ML estimates (not simulated directly).

With ML-r²SCAN+U, we obtain for LiInFe₃Pb₃Br₁₂ (R3) a largest atomic moment of 3.59 μB.

With ML-r²SCAN+U, we obtain for Li₃Mn₄Fe₃N₁₀ (R-3m) a largest atomic moment of 3.13 μB.